Estimates for ideal, clean interfaces

crystal	functional	remark	work of separation [J/m²]
Fm-3m Co(111) on R-3m Bi2Se3(0001)	estimated r2SCAN+rVV10	this method failed a lab check: work of separation	1.15
Cmcm Pd3Te2(110) on I4/mmm HfH2(101)	estimated r2SCAN+rVV10	-	2.16